Estimated by a model fitted to DFT

θ-Al2O3, nearest-neighbor pair of a Li atom at an interstitial site and a V_O vacancy | surrogate HSE06 (remark: shallow levels aren't counted) | 0/-1 charge-state transition energy above the VBM: 6.55 eV
bixbyite In2O3, substitutional Ta on the In site directly beside Y occupying one In site | ML-HSE06 | binding energy when E_F lies at the host's own trapped hole's level: 0.12 eV
cubic BN, complex of sodium at a boron site and an extra, interstitial beryllium atom | ML-estimated HSE06 | pair binding energy for a Fermi level at the valence band's top: 1.95 eV
ferroelectric orthorhombic HfO2, B occupying one Hf site and Si on the Hf sublattice side by side | ML-HSE06 (remark: shallow levels aren't counted) | -1/-3 ionization level above the VBM: 5.11 eV
diamond cubic Si in Fd-3m, complex of a Fe interstitial and a Mn interstitial | ML-predicted HSE06 | binding energy of the pair in charge state +2: 0.24 eV
β-Si3N4, pair made of an O interstitial and a vanadium interstitial | estimated DFT-HSE06 (remark: shallow levels aren't counted) | (+/0) charge transition level below the CBM: 4.33 eV
alpha-BeO, complex of a single Ga atom replacing Be and one In atom in place of a host Be atom at nearest-neighbour separation | surrogate HSE06 | neutral binding energy: 2.42 eV
tetragonal SrTiO3 in I4/mcm, Ca on Ti's site next to La on Ti's site | ML-estimated HSE06 | binding energy (positive if they attract) (Fermi level at the host's own trapped hole's level): 0.33 eV
baddeleyite (ZrO2), Te on O's site next to interstitial Cl | ML-estimated HSE06 | fixed-charge binding energy for Te_O(+4) + Cl_i(+1) → Te_O–Cl_i(+5): 0.24 eV
Ge-I, B on Ge's site next to interstitial Mn | estimated HSE06 | complex binding energy with E_F at the conduction band's bottom: 0.34 eV
beta-gallium oxide in C2/m, #12, defect pair of Be incorporated on the Ga sublattice and an interstitial vanadium atom | ML-HSE06 | association energy for Be_Ga′ + vanadium_i^{•••} -> (Be_Ga–vanadium_i)^{••} (isolated defects minus complex): 2.33 eV
4H-SiC, complex of the Ni interstitial and Cu at an interstitial site at nearest-neighbour separation | ML-HSE06 | binding energy for all-neutral constituents: 0.85 eV